Surrogate-model predictions

Q: What does estimated r2SCAN+rVV10 give for antiperovskite Ti₃InN (100) covered by cubic LaPd₃ (111)?
A: The work per unit area to separate the interface into two free surfaces is 2.6 J/m^2.

Q: What does estimated r2SCAN+rVV10 give for R-3m PtTe(0001) on Fm-3m PtIn2(111)?
A: The work per unit area to separate the interface into two free surfaces is 0.9 J/m^2.

Q: What does estimated r2SCAN+rVV10 give for cubic Fe (110) covered by L12 CuAu₃ (110)?
A: The work per unit area to separate the interface into two free surfaces is 3.3 J/m^2.

Q: What does estimated r2SCAN+rVV10 give for monoclinic BiVO₄ (110) covered by hexagonal Mg (10-10) (remark: this method failed a lab check: work of separation)?
A: The work per unit area to separate the interface into two free surfaces is 1.6 J/m^2.

Task: estimate the estimated r2SCAN+rVV10 result for hexagonal Cr₂AlC (10-10) covered by monoclinic TiO (20-1).
Answer: work per unit area to separate the interface into two free surfaces 1.8 J/m^2

Q: What does estimated r2SCAN+rVV10 give for Cu₃Au (111)/MoSi₂ (101) (molybdenum disilicide type) (remark: this method has passed no lab check, and failed one on pairs that react)?
A: The reversible work per unit area to separate the interface into two free surfaces is 3.2 J/m^2.

Task: estimate the estimated r2SCAN+rVV10 result for tetragonal InBi (102) covered by hexagonal Be (10-10).
Answer: work per unit area to separate the interface into two free surfaces 1.2 J/m^2

Task: estimate the estimated r2SCAN+rVV10 result for tetragonal Mo₃B₂ (110) covered by C15 YPt₂ (110).
Answer: work per unit area to separate the interface into two free surfaces 4.1 J/m^2

Q: What does estimated r2SCAN+rVV10 give for rhombohedral Bi₂GeTe₄ (0001) covered by hexagonal WC (11-20) (remark: this method failed a lab check: work of separation)?
A: The work per unit area to separate the interface into two free surfaces is 1.3 J/m^2.

Q: What does estimated r2SCAN+rVV10 give for L12 NbIr₃ (110) covered by B2 HoMg (100)?
A: The work per unit area to separate the interface into two free surfaces is 4.8 J/m^2.

Q: What does estimated r2SCAN+rVV10 give for P63/mmc Re(10-10) on Pnma FeB(001)?
A: The work per unit area to separate the interface into two free surfaces is 4.1 J/m^2.

Q: What does estimated r2SCAN+rVV10 give for PbFCl-type CaHBr (001) covered by orthorhombic ScSi (001) (remark: this method failed a lab check: work of separation)?
A: The work per unit area to separate the interface into two free surfaces is 0.4 J/m^2.

Q: What does estimated r2SCAN+rVV10 give for tetragonal BaTiO₃ (100) covered by cubic LaPd₃ (110) (remark: this method failed a lab check: work of separation)?
A: The work per unit area to separate the interface into two free surfaces is 2 J/m^2.

Q: What does estimated r2SCAN+rVV10 give for Pm-3m YbIn(111) on Fd-3m Si(100) (remark: this method failed a lab check: work of separation)?
A: The work per unit area to separate the interface into two free surfaces is 2.2 J/m^2.

Q: What does estimated r2SCAN+rVV10 give for monoclinic SrGa₄O₇ (110) covered by cubic YSe (100) (remark: this method failed a lab check: work of separation)?
A: The work per unit area to separate the interface into two free surfaces is 1.6 J/m^2.

Q: What does estimated r2SCAN+rVV10 give for cubic Rb₂O (111) covered by TiSi2-type RuAl₂ (001)?
A: The work per unit area to separate the interface into two free surfaces is 0.6 J/m^2.

Task: estimate the estimated r2SCAN+rVV10 result for chalcopyrite AgAlTe₂ (103) covered by tetragonal TiAlN₂ (001) [rock salt (100)] (remark: this method failed a lab check: work of separation).
Answer: work per unit area to separate the interface into two free surfaces 1.1 J/m^2

Task: estimate the estimated r2SCAN+rVV10 result for P21/c As2Se3(010) on F-43m GaSb(110).
Answer: work per unit area to separate the interface into two free surfaces 0.4 J/m^2

Q: What does estimated r2SCAN+rVV10 give for tetragonal CoPt (101) covered by tetragonal Ti₂N (111)?
A: The work per unit area to separate the interface into two free surfaces is 4.5 J/m^2.

Q: What does estimated r2SCAN+rVV10 give for bcc Na (100) covered by tetragonal Mn₂Au (110)?
A: The work per unit area to separate the interface into two free surfaces is 1 J/m^2.

Task: estimate the estimated r2SCAN+rVV10 result for cubic PdCu₃ (110) covered by cubic CoSi₂ (110).
Answer: work per unit area to separate the interface into two free surfaces 3.5 J/m^2

Q: What does estimated r2SCAN+rVV10 give for trigonal SrMg₂As₂ (10-11) covered by tetragonal CrO₂ (101) (remark: this method failed a lab check: work of separation)?
A: The work per unit area to separate the interface into two free surfaces is 1.4 J/m^2.

Q: What does estimated r2SCAN+rVV10 give for cubic ZrOS (110) covered by cubic MgAl₂O₄ (110)?
A: The work per unit area to separate the interface into two free surfaces is 1.9 J/m^2.

Q: What does estimated r2SCAN+rVV10 give for Fm-3m K2PtCl6(100) on P42/mmc PtS(101)?
A: The work per unit area to separate the interface into two free surfaces is 0.5 J/m^2.

Task: estimate the estimated r2SCAN+rVV10 result for trigonal Sc₂C (01-11) covered by orthorhombic AuSn₄ (010).
Answer: work per unit area to separate the interface into two free surfaces 1.8 J/m^2

Task: estimate the estimated r2SCAN+rVV10 result for L12 VRh₃ (110) covered by rhombohedral Bi₄Se₃ (0001).
Answer: work per unit area to separate the interface into two free surfaces 2.6 J/m^2

Task: estimate the estimated r2SCAN+rVV10 result for tetragonal Nb₄O₅ (100) covered by fcc Pt (111).
Answer: work per unit area to separate the interface into two free surfaces 4.6 J/m^2

Q: What does estimated r2SCAN+rVV10 give for cubic ThN (111) covered by trigonal TiSe₂ (0001)?
A: The work per unit area to separate the interface into two free surfaces is 3 J/m^2.

Q: What does estimated r2SCAN+rVV10 give for P4/nmm AcOBr(001) on Fm-3m PbSe(100)?
A: The work per unit area to separate the interface into two free surfaces is 0.4 J/m^2.

Task: estimate the estimated r2SCAN+rVV10 result for Pm-3m YbIn(100) on P4/nmm BiOF(001) (remark: this method failed a lab check: work of separation).
Answer: work per unit area to separate the interface into two free surfaces 1.3 J/m^2

Q: What does estimated r2SCAN+rVV10 give for Au (111)/YF₃ (001) (β-YF3 type) (remark: this method failed a lab check: a work of adhesion's change between two substrates)?
A: The reversible work per unit area to separate the interface into two free surfaces is 0.5 J/m^2.

Task: estimate the estimated r2SCAN+rVV10 result for hexagonal SrCuAs (0001) covered by hexagonal Cr₂AlC (0001) (remark: this method failed a lab check: work of separation).
Answer: work per unit area to separate the interface into two free surfaces 1.2 J/m^2